Estimates for ideal, clean interfaces

cubic YPt3(100) covered by cementite-type Cr3C(001); ML-r²SCAN+rVV10; work of separation 5.25 J m⁻²
cubic Laves phase NdMg2(110) covered by bcc Cr(100); ML-r²SCAN+rVV10; work of separation 2.39 J m⁻²
I-42m Cu2CdSnTe4(101) on Pm-3m TlCl(110); ML-r²SCAN+rVV10; work of separation 0.37 J m⁻²
CsCl-type TiRe(110) covered by face-centered cubic Au(100); ML-r²SCAN+rVV10; work of separation 4.09 J m⁻²